Surrogate-model predictions for real and hypothetical materials (not calculations)

Compound & Symmetry & Case & Functional & Remark & Result \\
\hline
AlF$_3$(01−12) covered by K(110) & - & - & ML-r²SCAN+rVV10 with HSE06 band edges & - & Schottky barrier to the conduction band 1.5 eV \\
Y$_2$Zn$_2$Al$_3$ (131) surface & Cmcm & - & ML-RPBE & - & ΔE$_{ads}$(H$_2$O) at the RPBE level -0.7 eV \\
BL TaFeTe$_3$ & - & - & ML-r²SCAN+rVV10 & this method failed a lab check & work of separation 0.33 J m-2 \\
amorphous In78Sn15Zr7 oxide & - & - & ML-r²SCAN+rVV10 & a learned potential made the glass & formation energy per atom (E$_{form}$) -1.9 eV/atom \\
orthorhombic Sr$_3$GeO(100)/tetragonal Ag$_2$ZnSnS$_4$(001) interface & - & - & ML-r²SCAN+rVV10 & this method failed a lab check & work of separation 1.7 J m-2 \\
Pd & Fm-3m & cobalt dissolved at low concentration & ML-r2SCAN & - & E$_{sol}$ relative to the pure solute element -0.1 eV \\
Y$_8$Ag$_2$Zn & C2/m & - & ML-r2SCAN & - & modulus of rigidity (G) 23 GPa \\
melt-quenched amorphous indium gallium aluminum oxide (Ga/(In+Ga+Al) = 0.35, Al/(In+Ga+Al) = 0.24) & - & - & ML-r²SCAN+rVV10 & a learned potential made the glass & mass density 5.5 g/cm3 \\
amorphous HfSiO$_4$–crystalline IrNb interface & - & - & ML-r2SCAN & a learned potential made the glass; this method failed a lab check & metal gate effective work function 4.5 eV \\
orthorhombic Ni$_3$B(001)/orthorhombic Sr$_3$Sn$_2$O$_7$(100) interface & - & - & ML-r²SCAN+rVV10 & this method failed a lab check & work of separation 1.4 J m-2 \\
Sr$_2$YV$_3$O$_7$ & Pmmm & - & ML-r2SCAN & - & incompressibility 153 GPa \\
MoP5Cu3 & R-3m & - & ML-r2SCAN & - & incompressibility 132 GPa \\
Ba$_{0.5}$Sr$_{0.5}$TiO$_3$/SrTiO$_3$ heterostructure, coherently strained to (001)-oriented Na$_{0.5}$Ag$_{0.5}$TaO$_3$ & - & - & an ML model of a dielectric-dependent hybrid+SOC & this method failed a lab check & CBO (SrTiO$_3$ relative to Ba$_{0.5}$Sr$_{0.5}$TiO$_3$) 0.1 eV \\
melt-quenched amorphous In–Sb–Te–Se (7 at.% In, 16 at.% Sb, 7 at.% Te and 70 at.% Se) & - & - & ML-r²SCAN with HSE06's shift & a learned potential made the glass; this method failed a lab check & estimated Tauc optical gap 1.1 eV \\
LaNd3S6 & P21/m & - & ML-r2SCAN & - & average lattice thermal conductivity κ$_L$ at room temperature without isotope scattering (Boltzmann transport equation, r2SCAN) 3.0 W/(m·K) \\
YNi$_2$B$_2$C & I4/mmm & neutral V$_{Ni}$ defect, Ni-rich growth conditions & ML-r2SCAN & - & energy of formation 1.7 eV \\
Zr4MnAsS10 & Aea2 & - & ML-r2SCAN & - & ħω_p 0.9 eV \\
RbCuCoO2 & P21 & (101) surface, from the bulk band edges & ML-HSE06 & - & VBM depth below vacuum 3.9 eV \\
NbMo$_3$W$_2$ & Cmmm & - & ML-r²SCAN, quasi-harmonic to first order & - & direction-averaged linear expansion coefficient α$_L$(300 K) computed with the r2SCAN functional 5 10⁻⁶/K \\
La$_2$ZrO$_4$Te (012) surface & Pbcm & from the bulk band edges & ML-r2SCAN & - & VBM depth below vacuum 4.2 eV \\
NiV2O6 & R3 & (01-15) surface & ML-r²SCAN+U+rVV10 & - & VBM depth below vacuum 7.7 eV \\
GaP3O9 & Fddd & - & ML-r2SCAN & - & conduction-band effective mass 0.6 mₑ \\
Ni2HfP4S2 & P21/c & - & ML-r²SCAN+rVV10 & - & modulus of rigidity (G) 52 GPa \\
Hf2Fe2Co5 & P6/mmm & - & ML-r2SCAN & - & ħω_p 3.1 eV \\
PbHf$_{0.75}$Sn$_{0.25}$O$_3$/Ba$_{0.5}$Pb$_{0.5}$Zr$_{0.75}$Hf$_{0.25}$O$_3$ heterostructure, coherently strained to (001)-oriented Sr$_{0.5}$Ca$_{0.5}$SnO$_3$ & - & - & an ML model of a dielectric-dependent hybrid+SOC & this method failed a lab check & VBO (PbHf$_{0.75}$Sn$_{0.25}$O$_3$ relative to Ba$_{0.5}$Pb$_{0.5}$Zr$_{0.75}$Hf$_{0.25}$O$_3$) 0.2 eV \\
melt-quenched amorphous SnPAlGaO$_x$ (Sn:P:Al:Ga = 78:9:7:6) & - & - & ML-r2SCAN & a learned potential made the glass & low-frequency dielectric constant 13 \\
C$_{16}$H$_{11}$NO$_2$ & P-1 & - & ML-r2SCAN & - & m$_h$ 8 mₑ \\
Ga$_4$BiSb$_2$Te & I-42m & - & ML-r²SCAN+rVV10 & - & ΔH$_f$ -0.1 eV/atom \\
melt-quenched amorphous Ti$_{0.62}$Nb$_{0.21}$La$_{0.17}$O$_x$ & - & - & ML-r²SCAN+rVV10 & a learned potential made the glass & mass density 4.6 g/cm3 \\
Hg$_2$As$_{11}$Pb$_3$S$_9$ & P-1 & - & ML-r²SCAN+rVV10 & - & average lattice thermal conductivity κ$_L$ at room temperature without isotope scattering (Boltzmann transport equation, r2SCAN) 0.6 W/(m·K) \\
Ba$_5$Si (001) surface & C2/m & - & an ML model of the study of adsorption in HSE06 (starting from r²SCAN's structures) & - & hydrogen adsorption energy calculated with the HSE06 hybrid functional -0.7 eV \\
Cs$_4$Ga$_6$Sb$_{11}$ & F23 & temperature: 300 & ML-r2SCAN & - & average lattice thermal conductivity κ$_L$ at room temperature without isotope scattering (Boltzmann transport equation, r2SCAN) 0.4 W/(m·K) \\